Properties predicted by machine learning for possibly hypothetical materials

ML-r2SCAN run on Pt alloyed with Zn (T = 750 K) finished: Gibbs free energy of grain boundary segregation = 0.02 eV
an ML model of the study of a defect (r2SCAN+rVV10, against HSE06's band edges) run on Ga₂BiP in I-42d, H at an interstitial site (Hᵢ) (remark: further charges may be stable) finished: energy of formation of the defect with the Fermi energy at the gap centre, in the growth limit that favours it = 1.72 eV
ML-r2SCAN run on TaRh₃ in Fm-3m, (111)-oriented surface finished: workfunction = 4.85 eV
ML-r2SCAN run on PdAu₃Sb in Cmcm, (110)-oriented surface finished: surface energy = 0.70 J m⁻²
ML-r2SCAN+rVV10 run on Ca₁₂Rh₅Os in C2/m finished: modulus of rigidity = 15.3 GPa
ML-DD-RSH-CAM with spin-orbit coupling run on silver bismuth disulfide (AgBiS₂) in Pna2₁ finished: estimated band gap E_g = 1.74 eV
ML-r2SCAN run on Fr₂AmO₄ in I4/mmm, (110)-oriented surface, from the bulk band edges finished: E_vac − E_VBM = 4.36 eV
ML-r2SCAN+rVV10 run on MgWS₄ in P-6m2 finished: conduction-band effective mass = 0.59 m_0
ML-r2SCAN+rVV10 run on amorphous Zr41B24H35 at 2.495 g/cm³ (remark: a learned potential made the glass) finished: modulus of elasticity in tension = 182 GPa
ML-HSE06 + spin-orbit coupling run on junction between AlₓGa₁₋ₓP (x = 0.9375) and Al₀.₈₁₂₅Ga₀.₁₈₇₅As₀.₇₅Sb₀.₂₅ (substrate: InAs₀.₁₂₅P₀.₈₇₅(001)) (remark: this method failed a lab check) finished: conduction band offset E_c(Al₀.₈₁₂₅Ga₀.₁₈₇₅As₀.₇₅Sb₀.₂₅) − E_c(Al₀.₉₃₇₅Ga₀.₀₆₂₅P) = 0.55 eV
ML-r2SCAN run on Mg₂TiMnRu₅Rh₃ in P2/m, (100)-oriented surface finished: workfunction = 4.40 eV
ML-r2SCAN run on UAgAu₆ in P4/mmm finished: estimated band gap E_g = 0.00 eV